# Learned estimates of DFT results for possibly hypothetical materials (not simulated directly)

When Ag2Ni2GeSi in P4mm, No. 99 is calculated with ML-r2SCAN, the absorption of a small sphere in water (400 to 700 nm) is 18 μm²/μm³. When I-42m Cu2CdGeSe4(001) on I41/amd TiO2(101) is calculated with ML-r2SCAN+rVV10, the shortest distance across is 2.0 Å. When Ir6MoTi in P4/mmm, No. 123 is calculated with ML-r2SCAN, the unscreened plasma energy of free electrons is 5.3 eV. When Zn2HoGe2 in P-3m1, No. 164 is calculated with ML-r2SCAN, the width of hyperbolic range is 0.01 eV. We ran ML-r2SCAN on MoNa4O5 in I4/m, No. 87 and found that its predicted least direct gap with spin-orbit coupling is 3.1 eV. We ran ML-r2SCAN+rVV10 shifted to the HSE06 gap on Sr12Mg8Sn5S25 in I-42m and found that its efficiency of an ideal solar cell 0.5 μm thick by direct absorption is 15 %. We ran ML-r2SCAN on Ni3Co3Mo in P63/mmc, No. 194 and found that its largest atomic moment is 2.0 μB. When In3Y3GeS8 in R-3m, No. 166 is calculated with ML-r2SCAN, the density is 4.1 g/cm³.